Crystal & Space group & Theory & Remark & Result \\
\hline
PbI$_2$ monolayer supported on Ga(010) & - & ML-r2SCAN+rVV10 with HSE06 band edges & this method failed a lab check & electron barrier -0.01 eV \\
amorphous Ti73Ni27 oxide & - & ML-r2SCAN with HSE06's shift & a learned potential made the glass; this method failed a lab check & predicted Tauc gap 3.92 eV \\
amorphous Ga$_{67}$Sb$_{29}$Te$_4$ & - & ML-hybrid DFT (HSE06) & a learned potential made the glass & predicted gap without tail states 1.54 eV \\
BaCoAu & P4/nmm & ML-DFT (r2SCAN) & - & predicted band gap 0.00 eV \\